Within ML-r²SCAN, Sn3Pt4SrBa2 (P-4m2) is found to have a states at the Fermi level of 0.53 per eV per atom.

Within ML-r²SCAN, Al2NiCuRh2Hf3 (Cmmm) is found to have a states at the Fermi level of 0.46 per eV per atom.